Machine-learning estimates, not calculations

{"formula": "Ti2AlC(0001) [P63/mmc]/Ca2Pt3O8(0001) [R-3m] interface", "xc": "estimated r2SCAN+rVV10", "remark": "this method failed a lab check: work of separation", "work per unit area to separate the interface into two free surfaces [J m⁻²]": 6.96}
{"formula": "Os(0001) [P63/mmc]/PbSe(111) [Fm-3m] interface", "xc": "estimated r2SCAN+rVV10", "remark": "this method failed a lab check: work of separation", "work per unit area to separate the interface into two free surfaces [J m⁻²]": 1.22}
{"formula": "R-3m BaTiF6(10-10) on R-3m RbHoO2(10-14)", "xc": "estimated r2SCAN+rVV10", "work per unit area to separate the interface into two free surfaces [J m⁻²]": 0.59}
{"formula": "TlF(100) [Pbcm]/ZnO(11-20) [P63mc] interface", "xc": "estimated r2SCAN+rVV10", "work per unit area to separate the interface into two free surfaces [J m⁻²]": 0.55}
{"formula": "P41212 Ti5Si4(001) on Fm-3m PbS(100)", "xc": "estimated r2SCAN+rVV10", "remark": "this method failed a lab check: work of separation", "work per unit area to separate the interface into two free surfaces [J m⁻²]": 1.94}
{"formula": "MgGeN2(010) [Pna21]/HfZrO4(10-2) [P21] [ferroelectric hafnia (210)] interface", "xc": "estimated r2SCAN+rVV10", "work per unit area to separate the interface into two free surfaces [J m⁻²]": 1.6}
{"formula": "I4/mcm CoSn2(100) on P213 CoSi(111)", "xc": "estimated r2SCAN+rVV10", "work per unit area to separate the interface into two free surfaces [J m⁻²]": 2.59}
{"formula": "Pm-3m VRh3(111) on F-43m InSb(111)A", "xc": "estimated r2SCAN+rVV10", "remark": "this method failed a lab check: work of separation", "work per unit area to separate the interface into two free surfaces [J m⁻²]": 2.64}
{"formula": "Pt2Te3(0001) [R-3m]/Nb5Se4(100) [I4/m] interface", "xc": "estimated r2SCAN+rVV10", "work per unit area to separate the interface into two free surfaces [J m⁻²]": 0.24}
{"formula": "interface between Mo(110) and 4H-type SiC(10−10)", "xc": "estimated r2SCAN+rVV10", "remark": "this method failed its lab check", "reversible work per unit area to separate the interface into two free surfaces [J m⁻²]": 3.85}
{"formula": "CuAu3(111) [Pm-3m]/Bi4Se3(0001) [R-3m] interface", "xc": "estimated r2SCAN+rVV10", "work per unit area to separate the interface into two free surfaces [J m⁻²]": 0.99}
{"formula": "GaN(110) [F-43m]/SiC(100) [F-43m] interface", "xc": "estimated r2SCAN+rVV10", "work per unit area to separate the interface into two free surfaces [J m⁻²]": 3.38}
{"formula": "C2/m Pt3Si(10-1) on Im-3m Ta(110)", "xc": "estimated r2SCAN+rVV10", "work per unit area to separate the interface into two free surfaces [J m⁻²]": 4.89}
{"formula": "Sr2NI(0001) [R-3m]/Cs2O(0001) [R-3m] interface", "xc": "estimated r2SCAN+rVV10", "work per unit area to separate the interface into two free surfaces [J m⁻²]": 0.26}
{"formula": "Ir3Si(101) [I4/mcm]/TaB(001) [Cmcm] interface", "xc": "estimated r2SCAN+rVV10", "work per unit area to separate the interface into two free surfaces [J m⁻²]": 5.16}
{"formula": "Fd-3m LaNi2(111) on Fm-3m Al(111)", "xc": "estimated r2SCAN+rVV10", "work per unit area to separate the interface into two free surfaces [J m⁻²]": 2.56}
{"formula": "YSi2(11-20) [P6/mmm]/V2MoO8(010) [Cmm2] interface", "xc": "estimated r2SCAN+rVV10", "remark": "this method failed a lab check: work of separation", "work per unit area to separate the interface into two free surfaces [J m⁻²]": 2.5}
{"formula": "Ni3S2(01-12) [R32]/Bi2Se3(0001) [R-3m] interface", "xc": "estimated r2SCAN+rVV10", "remark": "this method failed a lab check: work of separation", "work per unit area to separate the interface into two free surfaces [J m⁻²]": 1.14}
{"formula": "Fm-3m Ir(110) on Pm-3m FeRh(110)", "xc": "estimated r2SCAN+rVV10", "work per unit area to separate the interface into two free surfaces [J m⁻²]": 5.23}
{"formula": "interface between Li(110) and rutile-type TiO2(101)", "xc": "estimated r2SCAN+rVV10", "remark": "this method failed a lab check: a work of adhesion's change between two substrates", "reversible work per unit area to separate the interface into two free surfaces [J m⁻²]": 2.07}
{"formula": "ZnAl2Te4(100) [I-4]/AgAlS2(101) [I-42d] interface", "xc": "estimated r2SCAN+rVV10", "work per unit area to separate the interface into two free surfaces [J m⁻²]": 0.44}
{"formula": "Mo3Ga(110) [Pm-3n]/ZnWO4(010) [P2/c] interface", "xc": "estimated r2SCAN+rVV10", "remark": "this method failed a lab check: work of separation", "work per unit area to separate the interface into two free surfaces [J m⁻²]": 1.7}
{"formula": "I-42d AgGaSe2(101) on F-43m BP(110)", "xc": "estimated r2SCAN+rVV10", "work per unit area to separate the interface into two free surfaces [J m⁻²]": 0.77}
{"formula": "NaYS2(10-14) [R-3m]/InGaAs2(100) [P-4m2] [zincblende (110)] interface", "xc": "estimated r2SCAN+rVV10", "work per unit area to separate the interface into two free surfaces [J m⁻²]": 0.59}